* monoclinic TiBiLaO5 (space group P2_1/c, monoclinic): ML-r2SCAN meta-GGA atomisation energy per atom 6.02 eV/atom
* orthorhombic Ge4Eu3BiO14 (space group Pnn2, orthorhombic): ML-r2SCAN meta-GGA atomisation energy per atom 5.23 eV/atom
* trigonal GaMnMg2LaP4 (space group P3, trigonal): ML-r²SCAN+rVV10 atomisation energy per atom 4.03 eV/atom
* Ta3Nb34NiRu2 (space group P-6): ML-r2SCAN meta-GGA atomisation energy per atom 6.57 eV/atom
* orthorhombic Cu2Se3 (space group Pnma, orthorhombic): ML-r²SCAN+rVV10 atomisation energy per atom 3.40 eV/atom
* tetragonal PbPt12Mg3 (space group P4/mmm, tetragonal): ML-r2SCAN meta-GGA atomisation energy per atom 5.24 eV/atom
* trigonal Pt2SnBa3O9 (space group P-3m1, trigonal): ML-r2SCAN meta-GGA atomisation energy per atom 4.99 eV/atom
* monoclinic Ga3Zr6C2O (space group P2_1, monoclinic): ML-r2SCAN meta-GGA atomisation energy per atom 6.23 eV/atom
* hexagonal AuMoHg2Ni13CuHf6 (space group P-6m2, hexagonal): ML-r2SCAN meta-GGA atomisation energy per atom 5.04 eV/atom
* orthorhombic NaB4CN3 (space group Cmcm, orthorhombic): ML-r2SCAN meta-GGA atomisation energy per atom 6.28 eV/atom
* cubic Ra3Te3Pd4 (space group Im-3m, cubic): ML-r2SCAN meta-GGA atomisation energy per atom 3.79 eV/atom
* Li2CdMg (space group Fm-3m): ML-r2SCAN meta-GGA atomisation energy per atom 1.67 eV/atom